Machine-learning estimates, not calculations

## I41/amd WB(001) on Pm-3m YMg(110)
surrogate r²SCAN+rVV10 results
interfacial work of separation: 3.34 J m-2